Surrogate-model predictions for known or invented materials (not first-principles results):

With ML-r2SCAN+rVV10, we obtain for P3S (Cm, No. 8) (absolute temperature 300 K) a coherence contribution to lattice thermal conductivity in percent of 1.